Machine-learning estimates, not calculations

[surrogate r2SCAN+rVV10] PtAl (110)/Cu3Al (100) interface: interfacial work of separation = 3.05 J/m2
[surrogate r2SCAN+rVV10] Sb2Te (0001)/LiO (10-10) interface (remark: this method failed a lab check: work of separation): interfacial work of separation = 0.26 J/m2
[surrogate r2SCAN+rVV10] Pb (111)/KBr (001) (rock salt structure) stack (remark: this method failed a lab check: a work of adhesion's change between two substrates): interfacial work of separation = 0.27 J/m2
[surrogate r2SCAN+rVV10] TiAl (001)/TmIn3 (100) interface: interfacial work of separation = 3.37 J/m2